Crystal, Space group, System, Functional, Remark, Result
C10H14CoN2Te10P2, "P21/c, No. 14", -, ML-r2SCAN+rVV10, -, E_f -0.04 eV atom⁻¹
"melt-quenched amorphous Si–Ca–O–N (26.5 at.% Si, 13.7 at.% Ca, 46.1 at.% O and 13.8 at.% N)", -, -, ML-r2SCAN with HSE06's shift, a learned potential made the glass; this method failed a lab check, predicted optical band gap (Tauc) 5.55 eV
AgScSe2, "P-3m1, No. 164", Sc-on-Se antisite defect, ML-r2SCAN+rVV10 with HSE06 band edges, further charges may be stable, (0/−) CTL above the VBM 1.14 eV
Rb2Si10O21, P-1, (010) surface, ML-r2SCAN, -, surface energy γ 1.07 J m⁻²
I4/mmm Ba4Sb2O(001)/Pm-3m BaSnO3(110) junction, -, -, ML-r2SCAN+rVV10 with HSE06 band edges, -, VBO (Ba4Sb2O − BaSnO3) 3.22 eV
Nb4GaRuC2, P-6m2, -, ML-r2SCAN, -, plasma energy ħω_p 3.67 eV
Fm-3m Ag(111)/Cmcm AgCuS(100), -, -, ML-r2SCAN+rVV10 with HSE06 band edges, this method failed a lab check, ΦBn 0.63 eV
melt-quenched amorphous Si26.2W5.4O68.5, -, -, ML-r2SCAN+rVV10, a learned potential made the glass, elastic modulus 56 GPa
interface of YxBi1−xScO3 (x = 0.5) with SrHfxSn1−xO3 (x = 0.25) on a (001) PrScO3 substrate, -, -, an ML model of a dielectric-dependent hybrid + spin-orbit coupling, this method failed a lab check, VBO (Y0.5Bi0.5ScO3 − SrHf0.25Sn0.75O3) 1.51 eV
C13H13N5O, P-1, at 300 K, ML-r2SCAN, -, lattice thermal conductivity κ_pure of isotopically pure material 1.66 W/mK
(0001) Hf13Mo3N16 surface, "P3m1, No. 156", -, ML-PBEsol, -, surface energy γ 1.18 J m⁻²
K2Cu3AlTe4, C222, -, ML-r2SCAN, -, orientation-averaged linear expansion coefficient α(300 K) 23.9 10⁻⁶/K
Fm-3m Pt(100) on P-62m SrP(10-10), -, -, ML-r2SCAN+rVV10, this method failed a lab check, work of interfacial separation 3.15 J m⁻²
Cr(110) contact to single-layer WSe2, -, -, ML-r2SCAN+rVV10, -, rigid work of separation 1.42 J m⁻²
calcium pyrotantalate, "P-1, No. 2", -, ML-r2SCAN, -, electron effective mass 3.7 m0
amorphous Ga22Sb14Ge9Se55, -, -, ML-r2SCAN+rVV10, a learned potential made the glass, elastic modulus 29.4 GPa
(001) Ba2SrAs2 surface, "P21/c, No. 14", -, ML-r2SCAN+rVV10, -, ionisation energy 2.73 eV
Ca6AsP2Br3, "C2/m, No. 12", -, ML-r2SCAN+rVV10, -, predicted electronic band gap 1.81 eV
InSn2Se4, R-3m, (0001) surface, ML-r2SCAN+rVV10, -, surface energy γ 0.16 J m⁻²
magnesium selenite, "Pbca, No. 61", -, ML-r2SCAN, -, orientation-averaged linear expansion coefficient α(300 K) 12.3 10⁻⁶/K
NiTe2 contact to single-layer HfSe2, -, -, ML-r2SCAN+rVV10 with HSE06 band edges, this method failed a lab check, ΦBn 0.25 eV
crystalline BiRu on top of a-Al2O3, -, -, ML-r2SCAN, a learned potential made the glass, unrelaxed work of adhesion 0.29 J m⁻²
amorphous Si48Al44Ti8 oxynitride with 33% N, -, -, ML-r2SCAN, a learned potential made the glass, ΔEf -2.33 eV atom⁻¹
Fm-3m Au(110) on Pm-3m SrMnO3(100), -, -, ML-r2SCAN+rVV10 with HSE06 band edges, this method failed a lab check, ΦBn 0.21 eV